Estimates for ideal, clean interfaces

ML-r2SCAN+rVV10 run on I4/mmm Pt2Si(101) on Fd-3m PrMg2(111) finished: work of separation = 3.2 J/m²
ML-r2SCAN+rVV10 run on R-3m AgInO2(01-12) on I-42d AgGaS2(110) finished: work of separation = 0.8 J/m²